Surrogate-model predictions

C2/c Cu6Sn5(001) on Im-3m K(100) / ML-estimated r2SCAN+rVV10 / work of separation: 1.18 J m⁻²
α-Pt2Si(101) on top of tetragonal MnF2(100) / ML-estimated r2SCAN+rVV10 (remark: this method failed a lab check: work of separation) / work of separation: 0.43 J m⁻²
orthorhombic YSi(001) on top of monoclinic ZrO2(110) / ML-estimated r2SCAN+rVV10 (remark: this method failed a lab check: work of separation) / work of separation: 1.27 J m⁻²
orthorhombic MoP2(010) on top of monoclinic Ti8Se3(001) / ML-estimated r2SCAN+rVV10 / work of separation: 2.56 J m⁻²
orthorhombic TiGe2(001) on top of rhombohedral Ba3As2O8(0001) / ML-estimated r2SCAN+rVV10 (remark: this method failed a lab check: work of separation) / work of separation: 0.48 J m⁻²
tetragonal TiAl3(112) on top of monoclinic AlGa3N4(010) [wurtzite (11-20)] / ML-estimated r2SCAN+rVV10 (remark: this method failed a lab check: work of separation) / work of separation: 2.61 J m⁻²
hexagonal PbI2(0001) [4H polytype] on top of orthorhombic Sb2S3(100) / ML-estimated r2SCAN+rVV10 / work of separation: 0.18 J m⁻²
cubic ScN(100) on top of tetragonal InGaSb2(100) [zincblende (110)] / ML-estimated r2SCAN+rVV10 / work of separation: 0.52 J m⁻²
Be(0001) on PbWO4(101) (scheelite structure) / ML-estimated r2SCAN+rVV10 (remark: this method failed a lab check: a work of adhesion's change between two substrates) / work of separation: 0.62 J m⁻²
tetragonal Ni2B(101) on top of tetragonal W5Si3(110) / ML-estimated r2SCAN+rVV10 / work of separation: 5.23 J m⁻²
tetragonal CuAu(101) on top of cubic Nb3Sn(100) / ML-estimated r2SCAN+rVV10 / work of separation: 3.17 J m⁻²
cubic Nb3Pt(111) on top of hexagonal Sm(0001) / ML-estimated r2SCAN+rVV10 / work of separation: 3.43 J m⁻²
Fd-3m ZrW2(100) on P-62m Pt2Ge(10-10) / ML-estimated r2SCAN+rVV10 / work of separation: 5.21 J m⁻²
cubic Ca(100) on top of cubic BaMoO3(100) / ML-estimated r2SCAN+rVV10 / work of separation: 2.9 J m⁻²
fcc Au(111) on top of hexagonal NiAs(10-10) / ML-estimated r2SCAN+rVV10 / work of separation: 1.58 J m⁻²
fluorite-type PtIn2(111) on top of orthorhombic TlI(001) / ML-estimated r2SCAN+rVV10 (remark: this method failed a lab check: work of separation) / work of separation: 0.53 J m⁻²